Machine-learning estimates, not calculations

| formula | theory | remark | work of separation [J/m²] |
|---|---|---|---|
| Cu15Si4(110)/ZnSe(110) stack | surrogate r²SCAN+rVV10 | this method failed a lab check: work of separation | 1.1 |
| Im-3m W(100) on P-43m Cu3TaS4(100) | surrogate r²SCAN+rVV10 | this method failed a lab check: work of separation | 2.5 |
| P21/c Ag2SiS3(10-1) on P63/mmc WSe2(0001) | surrogate r²SCAN+rVV10 | - | 0.3 |
| Pnma Pt3Ge2(001) on P63/mcm Ti5Si3(0001) | surrogate r²SCAN+rVV10 | - | 3.6 |